Machine-learning estimates, not calculations

## Fd-3m HfW2(111) on Pm-3m HoMg(100)
ML-r2SCAN+rVV10 results
work of separation: 3.74 J/m²

## CaMg₂Sb₂(10-11) (P-3m1) deposited on MgF₂(101) (P4₂/mnm)
ML-r2SCAN+rVV10 results
work of separation: 0.65 J/m²